Machine-learning estimates, not calculations

When orthorhombic Sb2Se3 (100)/cubic RbGeI3 (100) is calculated with ML-r²SCAN+rVV10, the work of separation is 0.28 J/m².
When orthorhombic LaRh (010)/monoclinic Al2O3 (100) is calculated with ML-r²SCAN+rVV10 (remark: this method failed a lab check: work of separation), the work of separation is 0.65 J/m².
When tetragonal Ta3B2 (110)/cubic YbPd (111) is calculated with ML-r²SCAN+rVV10, the work of separation is 3.26 J/m².
We ran ML-r²SCAN+rVV10 on cubic TmAu (111)/hexagonal Li3As (0001) (remark: this method failed a lab check: work of separation) and found that its work of separation is 1.2 J/m².